Machine-learning estimates, not calculations

At the ML-predicted r2SCAN+rVV10 level, a TiSi2 (111) (Fddd)/Ru (10-10) (P6_3/mmc) stack shows a work of separation of 4.7 J/m2.